At the ML-r²SCAN+rVV10 with HSE06 band edges level, I-42d AgInTe2(001) on F-43m AlP(100) shows a VBO (AgInTe2 relative to AlP) of 1.28 eV.
According to an ML model of a dielectric-dependent hybrid + SOC, β-Al0.25In0.5Ga1.25O3/β-Al1.5In0.5O3 on β-AlIn0.25Ga0.75O3(001) (remark: this method failed a lab check) has a CBO (β-Al1.5In0.5O3 relative to β-Al0.25In0.5Ga1.25O3) of 1.01 eV.